Neural-network predictions (not calculations)

Calculations on Br$_{7}$Nb$_{3}$Se in P3m1, #156 with ML-HSE06 yield an estimated energy band gap of 1.50 eV. With ML-HSE06, we obtain for barium tungsten thallium oxide (Ba$_{3}$WTl$_{2}$O$_{9}$) in P-3m1, #164 an estimated energy band gap of 2.39 eV. With ML-HSE06, we obtain for silver aluminum titanium oxide (AgAlTi$_{2}$O$_{6}$) in P2$_{1}$/m, #11 an estimated energy band gap of 3.49 eV. With ML-HSE06, we obtain for CaCrO$_{8}$Sb$_{2}$ in P-1, #2 an estimated energy band gap of 2.40 eV. Calculations on Fe$_{12}$GaIn$_{3}$N$_{20}$Th$_{3}$ in P6$_{3}$, #173 with ML-HSE06 yield an estimated energy band gap of 2.17 eV. With ML-HSE06, we obtain for La2MnTaMo6 in P21/c an estimated energy band gap of 0.00 eV. With ML-HSE06, we obtain for KLiRaSrH₆ in #216 an estimated energy band gap of 3.45 eV. With ML-HSE06, we obtain for rubidium cadmium scandium selenide (RbCdScSe$_{3}$) in P2$_{1}$/m, #11 an estimated energy band gap of 2.51 eV. With ML-HSE06, we obtain for Be$_{2}$Se$_{4}$Si in I-4, #82 an estimated energy band gap of 2.70 eV. Calculations on iridium vanadium oxide (IrV$_{2}$O$_{7}$) in P-3m1, #164 with ML-HSE06 yield an estimated energy band gap of 0.15 eV. Calculations on Ba2RhIrN2 in P4/mmm with ML-HSE06 yield an estimated energy band gap of 0.00 eV. With ML-HSE06+D3, we obtain for GdNaS$_{17}$SiV$_{7}$ in P2$_{1}$, #4 an estimated energy band gap of 1.32 eV.